Wherever a method is named below, the value is a machine-learned estimate of what it would give, not a calculation or measurement. Some random noise has been added.

Checked the estimated HSE06 full dissociation energy (cost of separating the cluster into a vacancy and individual dopants, all neutral) for a cluster of three B and one Ga substituted next to a vacancy in germanium and got 0.51 eV.
Property: trap binding energy (last interstitial only, all species neutral, positive if trapped); system: an interstitial O atom added to the Mg2V cluster in silicon; estimated HSE06 value: 2.4 eV.
The estimated HSE06 interstitial detachment energy (cost of moving the added interstitial far from the cluster, all species neutral) for a dopant-vacancy complex of composition SiV in Ge with an extra B atom between lattice sites attached is about 6.2 eV.
We consider a defect pair in SiGe, ordered as zinc blende (the real alloy is random) with Ru substituting for Ge next to As on the Si sublattice, for which the estimated HSE06 defect-pair binding energy (all species neutral, positive for attraction) is 1.2 eV.
The estimated HSE06 prediction for the capture energy (drop in energy on adding one neutral interstitial to the neutral cluster) of a single GeV defect in silicon after capturing one Cr atom in an interstitial position is 3.34 eV.
Here the pairwise binding energy for Ge containing Sn on the Ge sublattice and interstitial Zr as nearest neighbours (remark: all defects neutral) is given by estimated HSE06 as about 0.04 eV.
For reference, the estimated HSE06 binding energy (drop in energy from two distant neutral defects to one neutral pair) for SiGe with the O-on-Ge substitution sitting right next to a single Mn interstitial is about 2.4 eV.
For a single Au interstitial held at a vacancy decorated with three S on adjacent substitutional sites in Si (remark: all defects neutral), the estimated HSE06 incremental interstitial binding energy is about 2.9 eV.
The estimated HSE06 data give the total association energy (energy released when the vacancy and all dopants come together, all species neutral) for a single SnSb2V defect in Si (Fd-3m) as about 4.0 eV.
Using estimated HSE06, we find that the complex binding energy (sum of the two neutral formation energies minus that of the neutral pair) for Ru at an interstitial site and an interstitial Fe atom side by side in SiGe is 0.57 eV.
Next is a substitutional Be atom paired with the Ta_i defect at nearest-neighbour distance in silicon, where estimated HSE06 puts the association energy (energy released on pairing, with all species neutral) at 2.45 eV.
Next is Ge containing an extra Mo atom between lattice sites and a single C interstitial as nearest neighbours, where estimated HSE06 puts the pairing energy (isolated neutral defects minus neutral pair, positive if bound) at 1.8 eV.
The estimated HSE06 number for the defect binding energy (pair and separate parts all uncharged, positive means bound) of the Co_i defect taken up by a vacant Si site in SiGe (F-43m) is 3.0 eV.
Method: estimated HSE06; property: trap binding energy (last interstitial only, all species neutral, positive if trapped); structure: a monovacancy with three Sn substituted in its first shell in silicon with the O_i defect attached; value: 1.08 eV.
Our estimated HSE06 estimate of the binding energy (separated minus paired, all defects neutral) for substitutional S on the Ge site in the first coordination shell of a single Hf interstitial in SiGe, ordered as zinc blende (the real alloy is random) is 2.0 eV.
What does estimated HSE06 give for the defect-pair binding energy (all species neutral, positive for attraction) of SiGe, ordered as zinc blende (the real alloy is random) with the Pt_Ge substitutional defect sitting right next to Fe at an interstitial site? 1.97 eV.
Property: interstitial binding energy (relative to the existing neutral cluster and a distant neutral interstitial, positive if bound); system: one Co atom in an interstitial position trapped by a vacant site bordered by three N in substitutional positions in Ge; estimated HSE06 value: about 1.68 eV.
